crystal  symmetry  case  functional  lattice thermal diffusivity [mm²/s]
NaFe2Sb2RhF12  Pnnm  at 300 K  ML-r²SCAN  0.5
CdP2O6  P-31m  at 300 K  ML-r²SCAN  5